formula  symmetry  theory  remark  result
tetragonal MoO2 (100)/BaSnO3 (100) interface  -  ML-r²SCAN+rVV10 with HSE06 band edges  this method failed a lab check  φBp 2.29 eV
Sr2PtSn6  Amm2  ML-r2SCAN  -  elastic modulus (E) 69 GPa